# Neural-network predictions for materials that may not exist (not calculations)

When a dilute Sn solute in Al (space group Fm-3m) is calculated with ML-r²SCAN, the solution energy referenced to the solute's elemental chemical potential is 1.1 eV.
When cobalt dissolved at low concentration in rhombohedral Cr (space group R-3m, No. 166) is calculated with ML-r²SCAN+rVV10, the solution energy referenced to the solute's elemental chemical potential is 0.5 eV.
When tin dissolved at low concentration in hexagonal Ti (space group P6_3/mmc, No. 194) is calculated with ML-r²SCAN, the solution energy referenced to the solute's elemental chemical potential is -1.1 eV.
When iron dissolved at low concentration in tetragonal Sn (space group I4_1/amd, No. 141) is calculated with ML-r²SCAN, the solution energy referenced to the solute's elemental chemical potential is 1.4 eV.